Machine-learning estimates, not calculations

B35 CoSn(10-10)/orthorhombic Ni3B(010) interface | estimated r2SCAN+rVV10 | work of separation W_sep: 4.4 J/m²
P-6m2 LiPd(10-11) on P4/mbm V3B2(110) | estimated r2SCAN+rVV10 | work of separation W_sep: 3.28 J/m²
hexagonal ScB2(11-20)/scheelite-type CaWO4(001) interface | estimated r2SCAN+rVV10 (remark: this method failed a lab check: work of separation) | work of separation W_sep: 1.02 J/m²
tetragonal MoSi2(001)/cubic K2SiF6(110) interface | estimated r2SCAN+rVV10 (remark: this method failed a lab check: work of separation) | work of separation W_sep: 0.35 J/m²